According to ML-HSE06+SOC, an In0.3125Al0.1875Ga0.5N/AlGaN (56.25% Al) heterostructure, pseudomorphic on ZnO(10−10) (remark: this method failed a lab check) has a conduction band discontinuity ΔE_c (positive if higher in Al0.5625Ga0.4375N) of 1.1 eV. At the ML-HSE06+SOC level, an InAsP (62.5% P)/InGaP (93.75% In) heterostructure, pseudomorphic on InP(001) (remark: this method failed a lab check) shows a conduction band discontinuity ΔE_c (positive if higher in In0.9375Ga0.0625P) of 0.2 eV. According to ML-HSE06+SOC, a Ge/SiGe (59.375% Ge) heterostructure, pseudomorphic on GaAs(001) (remark: this method failed a lab check) has a conduction band discontinuity ΔE_c (positive if higher in Si0.40625Ge0.59375) of -0.2 eV. At the ML-HSE06+SOC level, a GaAsP (87.5% P)/AlGaAs (6.25% Al) heterostructure, pseudomorphic on GaAs(001) (remark: this method failed a lab check) shows a conduction band discontinuity ΔE_c (positive if higher in Al0.0625Ga0.9375As) of 0.0 eV. At the ML-HSE06+SOC level, a Ge/InP heterostructure, pseudomorphic on Ge(110) (remark: this method failed a lab check) shows a conduction band discontinuity ΔE_c (positive if higher in InP) of -0.1 eV. According to ML-HSE06+SOC, a ZnMgSe (43.75% Zn)/In0.125Al0.875P0.75Sb0.25 heterostructure, pseudomorphic on In0.125Ga0.875As(001) (remark: this method failed a lab check) has a conduction band discontinuity ΔE_c (positive if higher in In0.125Al0.875P0.75Sb0.25) of -0.1 eV. According to ML-HSE06+SOC, an AlGaN (62.5% Al)/In0.1875Al0.5625Ga0.25N heterostructure, pseudomorphic on AlN(0001) (remark: this method failed a lab check) has a conduction band discontinuity ΔE_c (positive if higher in In0.1875Al0.5625Ga0.25N) of -0.8 eV. According to ML-HSE06+SOC, a GaAs/GaPSb (31.25% Sb) heterostructure, pseudomorphic on InP(110) (remark: this method failed a lab check) has a conduction band discontinuity ΔE_c (positive if higher in GaP0.6875Sb0.3125) of 0.4 eV. At the ML-HSE06+SOC level, an In0.125Ga0.875As0.4375P0.5625/GaPSb (68.75% Sb) heterostructure, pseudomorphic on Si(001) (remark: this method failed a lab check) shows a conduction band discontinuity ΔE_c (positive if higher in GaP0.3125Sb0.6875) of -0.1 eV. At the ML-HSE06+SOC level, an InGaP (31.25% In)/AlAsP (68.75% P) heterostructure, pseudomorphic on GaAs(001) (remark: this method failed a lab check) shows a conduction band discontinuity ΔE_c (positive if higher in AlAs0.3125P0.6875) of -0.4 eV. At the ML-HSE06+SOC level, an In0.5625Al0.3125Ga0.125As/In0.4375Al0.5Ga0.0625As heterostructure, pseudomorphic on AlAs0.875Sb0.125(001) (remark: this method failed a lab check) shows a conduction band discontinuity ΔE_c (positive if higher in In0.4375Al0.5Ga0.0625As) of 0.2 eV. At the ML-HSE06+SOC level, Si0.5Ge0.5/MgS on InAs(110) (remark: this method failed a lab check) shows a conduction band discontinuity ΔE_c (positive if higher in MgS) of 0.9 eV. At the ML-HSE06+SOC level, ZnSe0.0625Te0.9375/Hg0.125Zn0.875Se0.1875Te0.8125 on Al0.75Ga0.25Sb(001) (remark: this method failed a lab check) shows a conduction band discontinuity ΔE_c (positive if higher in Hg0.125Zn0.875Se0.1875Te0.8125) of -0.4 eV. At the ML-HSE06+SOC level, In0.125Al0.1875Ga0.6875P/Al0.6875Ga0.3125P on GaAs(001) (remark: this method failed a lab check) shows a conduction band discontinuity ΔE_c (positive if higher in Al0.6875Ga0.3125P) of -0.3 eV. According to ML-HSE06+SOC, a GaAsP (18.75% P)/AlGaAs (6.25% Al) heterostructure, pseudomorphic on GaAs(001) (remark: this method failed a lab check) has a conduction band discontinuity ΔE_c (positive if higher in Al0.0625Ga0.9375As) of -0.1 eV. According to ML-HSE06+SOC, In0.125Ga0.875As/In0.25Al0.625Ga0.125As0.75P0.25 on GaAs(001) (remark: this method failed a lab check) has a conduction band discontinuity ΔE_c (positive if higher in In0.25Al0.625Ga0.125As0.75P0.25) of 0.4 eV. According to ML-HSE06+SOC, In0.4375Ga0.5625As0.6875P0.3125/In0.1875Al0.8125As0.75Sb0.25 on InP(001) (remark: this method failed a lab check) has a conduction band discontinuity ΔE_c (positive if higher in In0.1875Al0.8125As0.75Sb0.25) of 0.7 eV. At the ML-HSE06+SOC level, InAs0.4375P0.5625/Al0.6875Ga0.3125As0.4375Sb0.5625 on InP(001) (remark: this method failed a lab check) shows a conduction band discontinuity ΔE_c (positive if higher in Al0.6875Ga0.3125As0.4375Sb0.5625) of 0.9 eV. According to ML-HSE06+SOC, an In0.6875Al0.3125P0.875Sb0.125/AlP heterostructure, pseudomorphic on GaAs(110) (remark: this method failed a lab check) has a conduction band discontinuity ΔE_c (positive if higher in AlP) of -0.2 eV. According to ML-HSE06+SOC, an AlAs/AlGaSb (12.5% Al) heterostructure, pseudomorphic on InAs(001) (remark: this method failed a lab check) has a conduction band discontinuity ΔE_c (positive if higher in Al0.125Ga0.875Sb) of 0.3 eV. At the ML-HSE06+SOC level, a Zn0.4375Mg0.5625S0.6875Te0.3125/Al0.0625Ga0.9375As0.25P0.75 heterostructure, pseudomorphic on Al0.5Ga0.5P(001) (remark: this method failed a lab check) shows a conduction band discontinuity ΔE_c (positive if higher in Al0.0625Ga0.9375As0.25P0.75) of 0.2 eV. According to ML-HSE06+SOC, an AlSb/InAlAs (68.75% In) heterostructure, pseudomorphic on InP(110) (remark: this method failed a lab check) has a conduction band discontinuity ΔE_c (positive if higher in In0.6875Al0.3125As) of -0.4 eV. According to ML-HSE06+SOC, an InAsP (56.25% P)/AlAs heterostructure, pseudomorphic on InAs(001) (remark: this method failed a lab check) has a conduction band discontinuity ΔE_c (positive if higher in AlAs) of 0.6 eV. At the ML-HSE06+SOC level, Ge/In0.5Al0.5As0.5P0.5 on In0.25Al0.75As(110) (remark: this method failed a lab check) shows a conduction band discontinuity ΔE_c (positive if higher in In0.5Al0.5As0.5P0.5) of 0.5 eV.